Surrogate-model predictions

β-Ga2O3, Cu at a site normally held by Ga immediately neighbouring the Li-on-Ga substitution / estimated HSE06 / binding energy (positive if they attract) (Cu_Ga(0) + Li_Ga(+1) → Cu_Ga–Li_Ga(+1)) 0.95 eV
alpha-quartz SiO2 (space group P3221), N at an O site paired with interstitial Cu / ML-HSE06 / equilibrium binding energy at the conduction band's bottom -0.25 eV
baddeleyite-type HfO2, Br on O's site next to W on Hf's site / surrogate HSE06 / fixed-charge binding energy for Br_O(+1) + W_Hf(+1) → Br_O–W_Hf(+2) 0.07 eV
cubic BAs (space group F-43m), single Mn atom replacing B as a nearest neighbour of one C atom in place of a host As atom / estimated HSE06 / pair binding energy (C_As(-1) + Mn_B(0) + h⁺ → C_As–Mn_B(0)) 0.76 eV
InGaZnO4 (space group P2/m), vacant Ga site in the first coordination shell of substitutional Ti on the Ga site, an ordered alloy / surrogate HSE06 / binding energy (positive if they attract) (Ti_Ga(+1) + v_Ga(0) → Ti_Ga–v_Ga(+1)) 0.5 eV
wurtzite GaN, Hf_Ga-In_Ga complex / estimated HSE06 / binding energy (positive if they attract) (Hf_Ga(+1) + In_Ga(0) → Hf_Ga–In_Ga(+1)) 0.02 eV
ZB GaAs, Y at a Ga site beside substitutional P on the As sublattice / ML-HSE06 / Fermi-level-dependent binding energy at mid-gap 0.15 eV
bixbyite In2O3 (space group Ia-3), interstitial F atom and S substituting for O on neighbouring sites / surrogate HSE06 / complex binding energy for total charge -1 0.26 eV
3C-GaP, B-on-Ga substitution immediately neighbouring the C_i defect / surrogate HSE06 / complex binding energy, B_Ga(0) + C_i(0) → B_Ga–C_i(0) 1.1 eV
rutile GeO2 (space group P42/mnm), Na on Ge's site next to interstitial Fe / surrogate HSE06 / binding energy at E_F = the conduction band's bottom 1.64 eV
zinc-blende SiGe (space group F-43m), missing Si atom beside substitutional Mg on the Si sublattice, an ordered alloy / ML-HSE06 / binding energy associated with Mg_Si(-1) + v_Si(0) → Mg_Si–v_Si(-1) 0.83 eV
wurtzite AlN (space group P63mc), chlorine on the nitrogen site beside arsenic replacing a nitrogen atom / ML-predicted HSE06 / pair binding energy at total charge +3 -0.7 eV
bulk hexagonal BN, Cl occupying one N site with O substituting for N as its nearest neighbour / ML-estimated HSE06 / energy gain upon Cl_N(+2) + O_N(+1) → Cl_N–O_N(+3) -1.92 eV
zinc-blende ZnS, 1NN complex of one Cu atom in an interstitial position with the S vacancy / ML-HSE06 / stabilization energy of the pair in v_S(0) + Cu_i(+1) → v_S–Cu_i(+1) 1.25 eV
monoclinic ZrO2 (space group P21/c), sodium substituting for zirconium next to an oxygen interstitial / surrogate HSE06 / pair binding energy at total charge 0 1.6 eV
C (space group Fd-3m), Be on C's site next to interstitial Na / estimated HSE06 / neutral binding energy 6.55 eV
anatase TiO2, nearest-neighbor pair of substitutional La on the Ti sublattice and a Ga atom occupying a Ti site / surrogate HSE06 / binding energy (positive if they attract) (Ga_Ti(0) + La_Ti(+2) → Ga_Ti–La_Ti(+2)) 0.71 eV
MgO (space group Fm-3m), first-neighbour pair formed by Ni substituting for Mg and one P atom in place of a host Mg atom / estimated HSE06 / binding energy (positive if they attract) (Fermi level at the conduction band's bottom) 0.84 eV
diamond-cubic Ge (space group Fd-3m), Be on the Ge site paired with S replacing a Ge atom / estimated HSE06 / binding energy (positive if they attract) (Be_Ge(-2) + S_Ge(+2) → Be_Ge–S_Ge(0)) 1.41 eV
α-Al2O3, Mg on Al's site next to interstitial F / ML-predicted HSE06 / energy gain upon Mg_Al(-1) + F_i(-1) → Mg_Al–F_i(-2) -0.1 eV
diamond cubic Si (space group Fd-3m), nearest-neighbor pair of a Na_i interstitial and a Bi atom occupying a Si site / ML-HSE06 / charge-conserving binding energy for Bi_Si(0) + Na_i(+1) + e⁻ → Bi_Si–Na_i(0) 0.18 eV
hexagonal La2O3, substitutional Ge on the La sublattice next to Zn replacing a La atom / estimated HSE06 / energy lowering upon pairing, Ge_La(+1) + Zn_La(+2) → Ge_La–Zn_La(+3) 0.46 eV
β-Si3N4, single Ge atom replacing Si as a nearest neighbour of the Zn-on-Si substitution / ML-HSE06 / binding energy when E_F lies at the valence band's top 0.08 eV
zinc-blende ZnSe, Ni_Zn-V_Zn pair / surrogate HSE06 / binding energy (attraction positive) for Ni_Zn(0) + v_Zn(+1) → Ni_Zn–v_Zn(+1) 0.34 eV